Neural-network predictions for known or invented materials (not simulated directly)

Within ML-r²SCAN, Ba21C6Ir7W3 (space group P2_1/c, no. 14) is found to have a plasma frequency of 1.08 eV.
Ga2La8Mg (space group Immm, no. 71) was studied in ML-r²SCAN, where its formation energy equals -0.23 eV per atom.
Within ML-r²SCAN, AlS5ScSr2 (space group Cmc2_1, no. 36) (absolute temperature 300 K) is found to have an isotopically pure lattice thermal conductivity of 2.57 W/(m K).
Within ML-r²SCAN+rVV10 with HSE06 band edges, a Zn atom occupying an As lattice site (Zn(As)) in AcAs7Ba8PPa (space group Imma, no. 74) (Δμ at the growth limit of lowest defect ΔHf) (remark: further charges may be stable) is found to have a formation energy with Fermi level in mid gap of 1.28 eV.